Estimated by a model fitted to DFT

When a film of LaMg(100) (Pm-3m) on Co2MnSi(111) (Fm-3m) is calculated with ML-r2SCAN+rVV10, the W_sep is 3.24 J m-2.

We ran ML-r2SCAN+rVV10 on a film of Ba2CaWO6(001) (I4/m) on CaNb2O4(100) (Pbcm) and found that its W_sep is 1.55 J m-2.